{"formula": "GaAlP₂", "sg": "P4̄m2", "case": "point defect C_P, in the growth environment that most promotes this defect", "xc": "ML-r²SCAN with HSE06 band edges", "remark": "further charges may be stable", "defect formation energy with EF halfway between the VBM and CBM [eV]": 1.23}
{"formula": "silicon hafnium oxynitride glass (Si₀.₉₃Hf₀.₀₇O₀.₂₈₆N₁.₁₄₃)", "xc": "ML-r²SCAN with HSE06's shift", "remark": "a learned potential made the glass; this method failed a lab check", "predicted optical band gap Eg from the Tauc plot [eV]": 4.04}
{"formula": "calcium(111)/β-gallia-type gallium oxide (100)", "xc": "ML-r²SCAN+rVV10", "remark": "this method failed a lab check", "ideal work of separation (W_sep) [J m⁻²]": 1.59}
{"formula": "Na₂MnP₂O₇", "sg": "C2/c", "case": "(0 0 1) surface plane, from the bulk band edges", "xc": "ML-HSE06", "IP [eV]": 5.89}
{"formula": "FeCo₅As", "sg": "C222", "case": "(0 0 1) surface plane", "xc": "ML-r²SCAN", "WF [eV]": 4.65}
{"formula": "Sc₃Co₂Mo₃", "sg": "P6̄2m", "xc": "ML-r²SCAN", "bulk modulus K [GPa]": 134}
{"formula": "HfVPt", "sg": "Cmcm", "case": "(6 2 1) surface plane", "xc": "ML-r²SCAN", "surface energy per unit area [J m⁻²]": 2.21}
{"formula": "Te₀.₇₃Zn₀.₂₇O₁.₇₃ glass", "xc": "ML-r²SCAN", "remark": "a learned potential made the glass", "ε(0)": 18.7}
{"formula": "TaRu/gallium nitride (0001̄)", "xc": "ML-r²SCAN with HSE06 band edges", "remark": "this method failed a lab check", "n-SBH [eV]": 0.66}
{"formula": "Rb₄Cr₄P₈Se₂₀S₇O", "sg": "C2", "xc": "ML-r²SCAN+rVV10", "mh* [m_0]": 5.1}
{"formula": "Bi₃InSn₂Se₈", "sg": "C2/m", "case": "temperature: 300 K", "xc": "ML-r²SCAN", "isotopically pure κph [W/m-K]": 1.00}
{"formula": "Ca2Ir2O7", "sg": "Fd-3m", "xc": "ML-r²SCAN", "G [GPa]": 89}
{"formula": "interface of LaₓY₁₋ₓScO₃ (x = 0.5) with KTaₓNb₁₋ₓO₃ (x = 0.75) on K₀.₅Ag₀.₅Nb₀.₇₅Sb₀.₂₅O₃(001)", "xc": "an ML model of a dielectric-dependent hybrid + SOC", "remark": "this method failed a lab check", "valence band offset Ev(La₀.₅Y₀.₅ScO₃) − Ev(KTa₀.₇₅Nb₀.₂₅O₃) [eV]": 0.03}
{"formula": "InGaN₂", "sg": "I4̄2d", "case": "point defect Mg_Ga", "xc": "ML-HSE06", "remark": "further charges may be stable", "transition level ε(0/-1) measured from the VBM [eV]": 0.06}
{"formula": "I41md TaP(101) on P-4m2 AlInP2(100) [zincblende (110)]", "xc": "ML-r²SCAN+rVV10", "remark": "this method failed a lab check", "separation work [J m⁻²]": 1.96}
{"formula": "W₀.₇₁Ge₀.₂₉O₂.₇₁ glass", "xc": "ML-r²SCAN", "remark": "a learned potential made the glass", "ε(0)": 9.0}
{"formula": "PdFe₃", "sg": "Cmcm", "case": "(1 5 0) surface plane", "xc": "ML-r²SCAN", "WF [eV]": 4.28}
{"formula": "LaCu₃Zn₂", "sg": "Cmmm", "xc": "ML-r²SCAN", "bulk modulus K [GPa]": 97}
{"formula": "Ru(0001) on Pd2Si(0001) (Fe2P structure)", "xc": "ML-r²SCAN+rVV10", "remark": "this method failed a lab check", "ideal work of separation (W_sep) [J m⁻²]": 3.68}
{"formula": "β-AlGaO3/β-Al0.25In0.25Ga1.5O3 on β-Al0.75Ga1.25O3(010)", "xc": "an ML model of a dielectric-dependent hybrid + SOC", "remark": "this method failed a lab check", "conduction band offset Ec(β-Al₀.₂₅In₀.₂₅Ga₁.₅O₃) − Ec(β-AlGaO₃) [eV]": -1.19}
{"formula": "Sb₀.₃₆Ge₀.₃₃Si₀.₃₁ glass", "xc": "ML-r²SCAN with HSE06's shift", "remark": "a learned potential made the glass; this method failed a lab check", "predicted optical band gap Eg from the Tauc plot [eV]": 0.44}
{"formula": "K₂MgAg₂", "sg": "C2/m", "xc": "ML-r²SCAN", "Drude plasma frequency [eV]": 3.83}
{"formula": "Mn₂Rh₃Si₄", "sg": "Cmce", "case": "(1 0 1) surface plane", "xc": "ML-r²SCAN", "WF [eV]": 4.65}
{"formula": "P6̄m2 tungsten mononitride (0001) contact to I4̄2m Cu₂CdSiTe₄(110)", "xc": "ML-r²SCAN+rVV10 with HSE06 band edges", "remark": "this method failed a lab check", "n-SBH [eV]": 0.63}